Surrogate-model predictions

LaCuO₃(011̄2) [R3̄c]/SrTiO₃(100) [Pm3̄m] interface / surrogate r²SCAN+rVV10 (remark: this method failed a lab check: work of separation) / separation work: 3.2 J m⁻²
X1 oxyorthosilicate-type La₂SiO₅(1̄01)/Rh(111) interface / surrogate r²SCAN+rVV10 (remark: this method failed a lab check: a work of adhesion's change between two substrates) / ideal work of separation (W_sep): 1.4 J m⁻²
CdSe(0001)A [P6₃mc]/PbS(111) [Fm3̄m] interface / surrogate r²SCAN+rVV10 / separation work: 0.5 J m⁻²
Rh₂O₃(001) [Pbcn]/AlInAs₂(100) [P4̄m2] [zincblende (110)] interface / surrogate r²SCAN+rVV10 / separation work: 2.2 J m⁻²
CdCl₂(0001) [R3̄m]/SrCN₂(112̄0) [R3̄m] interface / surrogate r²SCAN+rVV10 / separation work: 0.3 J m⁻²
ZrTe₅(010) [Cmcm]/Ta(110) [Im3̄m] interface / surrogate r²SCAN+rVV10 / separation work: 1.9 J m⁻²
PtCoO₂(011̄2) [R3̄m]/NdHg(111) [Pm3̄m] interface / surrogate r²SCAN+rVV10 / separation work: 2.9 J m⁻²
RbHoSe₂(0001) [R3̄m]/KI(100) [Fm3̄m] interface / surrogate r²SCAN+rVV10 / separation work: 0.2 J m⁻²
TaB₂(101̄1) [P6/mmm]/FeB(110) [Pnma] interface / surrogate r²SCAN+rVV10 / separation work: 3.5 J m⁻²
V₈N(100) [P4₂/mnm]/Ta₂C(011̄1) [P3̄m1] interface / surrogate r²SCAN+rVV10 / separation work: 5 J m⁻²
AlPO₄(0001) [P3₁21]/AlF₃(101̄1) [R3̄c] interface / surrogate r²SCAN+rVV10 / separation work: 1.9 J m⁻²
V₂AlC(0001) [P6₃/mmc]/Rb₂S₃(100) [Cmc2₁] interface / surrogate r²SCAN+rVV10 (remark: this method failed a lab check: work of separation) / separation work: 2.6 J m⁻²
BaAg₅(0001) [P6/mmm]/LaS(100) [Fm3̄m] interface / surrogate r²SCAN+rVV10 / separation work: 1.1 J m⁻²
Pt(100) [Fm3̄m]/CaZnF₄(001) [I4₁/a] interface / surrogate r²SCAN+rVV10 (remark: this method failed a lab check: work of separation) / separation work: 0.5 J m⁻²
SmRh(100) [Pm3̄m]/Zr₃GeO₈(001) [I4̄2m] interface / surrogate r²SCAN+rVV10 (remark: this method failed a lab check: work of separation) / separation work: 3 J m⁻²
B-terminated aluminium diboride-type ScB₂(112̄1)/In(101) interface / surrogate r²SCAN+rVV10 (remark: this method has passed no lab check, and failed one on pairs that react) / ideal work of separation (W_sep): 1.9 J m⁻²